Neural-network predictions (not first-principles results).

Q: What does ML-DFT (r2SCAN) give for MnFe9Ge2 in P4/mmm?
A: The maximum spin moment within an atomic sphere is 3.24 Bohr magnetons.

Q: What does ML-DFT (r2SCAN) give for Fe2ZnGe in P4/mmm?
A: The maximum spin moment within an atomic sphere is 2.65 Bohr magnetons.

Task: estimate the ML-DFT (r2SCAN) result for Cu2MgSnS4 in P-42m, tetragonal.
Answer: maximum spin moment within an atomic sphere 0.45 Bohr magnetons

Q: What does ML-r2SCAN+U give for Tl3Ni2F7 in I4/mmm, tetragonal?
A: The maximum spin moment within an atomic sphere is 1.74 Bohr magnetons.

Task: estimate the ML-r2SCAN+U+rVV10 result for FeAu2F8 in P-1.
Answer: maximum spin moment within an atomic sphere 3.96 Bohr magnetons

Q: What does ML-r2SCAN+rVV10 give for RbLuMnSe3 in Cmcm, orthorhombic?
A: The maximum spin moment within an atomic sphere is 4.11 Bohr magnetons.

Task: estimate the ML-DFT (r2SCAN) result for HoAlZn5Re2Pd3 in P-3m1, trigonal (remark: 4f moments left out).
Answer: maximum spin moment within an atomic sphere 0.37 Bohr magnetons

Q: What does ML-DFT (r2SCAN) give for MnPt6Zn in P4/mmm, tetragonal?
A: The maximum spin moment within an atomic sphere is 4.05 Bohr magnetons.

Task: estimate the ML-DFT (r2SCAN) result for Ti3VAg in P21/m, monoclinic.
Answer: maximum spin moment within an atomic sphere 1.62 Bohr magnetons

Q: What does ML-DFT (r2SCAN) give for Ca3CoOAs2 in P4/mmm, tetragonal?
A: The maximum spin moment within an atomic sphere is 1.86 Bohr magnetons.

Q: What does ML-DFT (r2SCAN) give for MgTi2RuIr2Al2 in P-4m2, tetragonal?
A: The maximum spin moment within an atomic sphere is 0.46 Bohr magnetons.

Q: What does ML-DFT (r2SCAN) give for MnRuF6 in P-1, triclinic?
A: The maximum spin moment within an atomic sphere is 4.07 Bohr magnetons.

Task: estimate the ML-r2SCAN+U result for Nd2CoAmO6 in P21/c, monoclinic (remark: 4f moments left out).
Answer: maximum spin moment within an atomic sphere 4.56 Bohr magnetons

Q: What does ML-r2SCAN+U give for ZnIrGeO4 in P4122, tetragonal?
A: The maximum spin moment within an atomic sphere is 0.50 Bohr magnetons.

Q: What does ML-DFT (r2SCAN) give for Ni9GaSn2 in P4/mmm, tetragonal?
A: The maximum spin moment within an atomic sphere is 0.39 Bohr magnetons.

Task: estimate the ML-DFT (r2SCAN) result for NaLaCu2O5 in P4/mmm, tetragonal.
Answer: maximum spin moment within an atomic sphere 0.62 Bohr magnetons